At the ML-r2SCAN with hybrid band edges level, an a-Sr<sub>0.6</sub>Si<sub>0.4</sub>O<sub>1.4</sub>/4H-SiC stack (remark: a learned potential made the glass; this method failed a lab check) shows a ΔE<sub>c</sub> (Sr<sub>0.6</sub>Si<sub>0.4</sub>O<sub>1.4</sub> minus 4H-SiC) of 0.97 eV.
According to ML-DFT-r2SCAN, MgBeGe<sub>2</sub>N<sub>4</sub>(010) (Pc) has a specific surface energy of 1.85 J/m².